Hg0.6875Zn0.1875Cd0.125Te/CdTe heterostructure (substrate: CdTe(001)) | ML-HSE06 with spin–orbit coupling (remark: this method failed a lab check) | band offset CBM(CdTe) − CBM(Hg0.6875Zn0.1875Cd0.125Te) 0.76 eV
La9Mg3Fe4 [Pnma], migration of the iron vacancy, path: the easiest | ML-r²SCAN on a learned potential's paths | migration barrier 1.20 eV